Estimated by a model fitted to DFT

When cubic magnesium aluminate (110) with a B1 lithium fluoride (100) overlayer is calculated with ML-predicted r²SCAN+rVV10, the work of separation W_sep is 0.6 J/m2.

When B1 lithium fluoride (100) with a tetragonal tin(100) overlayer is calculated with ML-predicted r²SCAN+rVV10 (remark: this method failed a lab check: work of separation), the work of separation W_sep is 0.3 J/m2.

When cubic lead sulfide (110) with a B2 HoHg(100) overlayer is calculated with ML-predicted r²SCAN+rVV10 (remark: this method failed a lab check: work of separation), the work of separation W_sep is 2.4 J/m2.

We ran ML-predicted r²SCAN+rVV10 on TiAl3-type NbGa₃(001) with a face-centered cubic gold(111) overlayer and found that its work of separation W_sep is 2.6 J/m2.

When cubic tantalum carbide (100) with an orthorhombic Y₃Ge₄(001) overlayer is calculated with ML-predicted r²SCAN+rVV10, the work of separation W_sep is 1.5 J/m2.

When cubic lithium chloride (100) with a rhombohedral RbLaSe₂(112̄0) overlayer is calculated with ML-predicted r²SCAN+rVV10, the work of separation W_sep is 0.4 J/m2.

We ran ML-predicted r²SCAN+rVV10 on Pm-3m Ba3SnO(100) on Im-3m Ta(110) and found that its work of separation W_sep is 1.9 J/m2.

When orthorhombic niobium monoboride (010) with a tetragonal pentaniobium trisilicide (110) overlayer is calculated with ML-predicted r²SCAN+rVV10, the work of separation W_sep is 4.2 J/m2.

We ran ML-predicted r²SCAN+rVV10 on hexagonal yttrium disilicide (101̄1) with a body-centered cubic sodium(100) overlayer and found that its work of separation W_sep is 0.8 J/m2.

When I-42m Cu2ZnSiTe4(001) on P-43m Cu3TaTe4(100) is calculated with ML-predicted r²SCAN+rVV10, the work of separation W_sep is 0.9 J/m2.

When hexagonal molybdenum phosphide (101̄1) with a tetragonal ditantalum silicide (101) overlayer is calculated with ML-predicted r²SCAN+rVV10, the work of separation W_sep is 4.2 J/m2.

We ran ML-predicted r²SCAN+rVV10 on Ni(111) on Ta2O5(110) (B-type pentoxide structure) (remark: this method failed a lab check: a work of adhesion's change between two substrates) and found that its work of separation W_sep is 1.3 J/m2.